Values estimated by a neural network for materials that may not exist (not simulated directly).

| Formula | Space group | Method | Result |
|---|---|---|---|
| LaGePd2Pt | I4/mmm | ML-r²SCAN | plasma frequency 4.4 eV |
| Cs3Ag2HgCl9 | P-3m1 | ML-r2SCAN+rVV10 | plasma frequency 2.0 eV |
| BaCo2Ga9 | #200 | ML-r²SCAN | plasma frequency 2.4 eV |
| Y16Sc8Ni6IrRu2 | #1 | ML-r²SCAN | plasma frequency 1.4 eV |
| Ir2Sn3 | #123 | ML-r²SCAN | plasma frequency 4.3 eV |
| Au2ZnAl6 | #71 | ML-r²SCAN | plasma frequency 6.4 eV |
| Ca4La9ZnP6Pd2 | #111 | ML-r²SCAN | plasma frequency 1.7 eV |
| Ba7Al29Pt42Au | #187 | ML-r²SCAN | plasma frequency 3.0 eV |
| Sm2Mg8Ni2PdPt | #164 | ML-r²SCAN | plasma energy in r2SCAN 3.8 eV |
| Sc3RhZn3Ge2 | #189 | ML-r²SCAN | plasma frequency 3.1 eV |
| Y10Mg6ScCu2Ag6Ge2 | R-3m | ML-r²SCAN | plasma frequency 2.4 eV |
| Y2Mg17 | #166 | ML-r²SCAN | plasma frequency 3.6 eV |